Formula & Space group & Case & Method & Ionisation energy [eV] \\
\hline
Fe3TaO7 & Cmcm & (010) surface & ML-DFT (r2SCAN) & 6.63 \\
In$_2$Hg$_3$Se$_6$(110) surface & C2 & - & ML-DFT (r2SCAN) & 5.85 \\
Tl2NiGeO4 & P-1 & (13-1) surface & ML-r²SCAN+U+rVV10 & 5.26 \\
YAu7S9O3 & P21 & (101) surface & ML-DFT (r2SCAN) & 6.14 \\
Bi$_3$O$_2$F$_5$(210) surface & Pnma & - & ML-DFT (r2SCAN) & 6.73 \\
NiGeO2 & P21 & (100) surface & ML-DFT (r2SCAN) & 5.35 \\
Y$_2$BaTe$_4$(100) surface & Cm & - & ML-DFT (r2SCAN) & 4.59 \\
LaFeO3 & Pnma & (121) surface & ML-DFT (r2SCAN) & 5.40 \\
Sr2BaO3 & Pmmn & (001) surface & ML-r²SCAN+rVV10 & 3.43 \\
MgGaF3 & R3m & (11-20) surface & ML-r²SCAN+rVV10 & 5.98 \\
Bi8GaIr7O24 & P-1 & (021) surface & ML-DFT (r2SCAN) & 4.29 \\
ZrPtBa$_3$Se$_2$S$_4$(001) surface & P2$_1$/c & - & ML-DFT (r2SCAN) & 4.40 \\
MnPt2O6 & Pnnm & (310) surface & ML-DFT (r2SCAN) & 6.77 \\
ordered Mg$_{0.5}$Cd$_{0.5}$Se(112) surface & P-4m2 & - & ML-r²SCAN+rVV10 & 6.26 \\
Sc$_2$YLaO$_6$(010) surface & Pmc2$_1$ & - & ML-DFT (r2SCAN) & 5.57 \\
Sn$_4$Ba$_8$Te$_9$Se$_3$(103) surface & P4/mmm & - & ML-DFT (r2SCAN) & 3.83 \\
NbNa$_3$O$_4$(101) surface & Imma & - & ML-DFT (r2SCAN) & 4.61 \\
LiBiS2 & Pbcm & (010) surface & ML-DFT (r2SCAN) & 5.57 \\
Sn$_2$Zn$_2$SbP$_3$(001) surface & P2$_1$/m & - & ML-DFT (r2SCAN) & 4.75 \\
HfBa$_2$OS$_3$(010) surface & Cmcm & - & ML-DFT (r2SCAN) & 5.11 \\
BeMg$_4$Te$_5$(120) surface & I-4 & - & ML-r²SCAN+rVV10 & 5.94 \\
Ca$_2$PCl(10-11) surface & R-3m & - & ML-r²SCAN+rVV10 & 3.80 \\
SrCaHf3Ga4O13 & Cmc21 & (110) surface & ML-DFT (r2SCAN) & 5.09 \\
FeSr$_3$O$_4$F(100) surface & I4/mcm & - & ML-r²SCAN+U & 3.52 \\